Approximate values from a learned model for known or invented materials.

We ran ML-r2SCAN on the interface between TaV2 and Ge(110) and found that its energy per unit interface area is 0.31 J/m^2.
When VN on GaSb(001) is calculated with ML-r2SCAN, the energy per unit interface area is 0.85 J/m^2.
When the interface between GdB6 and AlN(000-1) is calculated with ML-r2SCAN, the energy per unit interface area is 2.04 J/m^2.
We ran ML-r2SCAN on the interface between VRh and 6H-SiC(0001) and found that its energy per unit interface area is 0.57 J/m^2.
We ran ML-r2SCAN on RuB2 on Cd2SeTe(001) and found that its energy per unit interface area is 1.58 J/m^2.
We ran ML-r2SCAN on the interface between YTe and diamond(110) and found that its energy per unit interface area is 3.83 J/m^2.
We ran ML-r2SCAN on the interface between LaNi3 and SiGe(001) and found that its energy per unit interface area is -0.91 J/m^2.
When the interface between ZrH and Si(001), with P segregation is calculated with ML-r2SCAN, the energy per unit interface area is -0.31 J/m^2.
We ran ML-r2SCAN on NbNi3 on BeTe(001) and found that its energy per unit interface area is 1.29 J/m^2.
We ran ML-r2SCAN on the interface between Ga and AlSb(110) and found that its energy per unit interface area is 0.62 J/m^2.
We ran ML-r2SCAN on the interface between ScGa and Ge(110) and found that its energy per unit interface area is -0.38 J/m^2.
We ran ML-r2SCAN on Ru2Si on InAlAs2(001) and found that its energy per unit interface area is 1.11 J/m^2.